Estimates, from a fitted model

# ML-estimated highest phonon frequency [THz]; ML-estimated thermal conductivity κ [W m⁻¹ K⁻¹]; ML-estimated bulk modulus [GPa]; ML-estimated fusion temperature [K]; ML-estimated Debye temperature [K]
TbIn₀.₈Al₀.₂O₃ | 20.6, 3.4, 170, 2100, 426
In₂FeTe₄ | 6.03, 1.7, 29, 1000, 172
Ca₃Nb₂PtSO₁₂ | 31.5, 1.7, 100, 1600, 382
YMoSn₄ | 6.81, 9, 80, 1300, 251
Sr₅P₄ | 9.47, 1.7, 48, 1800, 276
rhombohedral Sr₃ScFeO₆ [R-3c] | 19.0, 2.7, 130, 2000, 455
CuC₂As₃ | 33.1, 7.1, 31, 720, 236
Ga11H17C4 | 75.2, 3.9, 23, 480, 309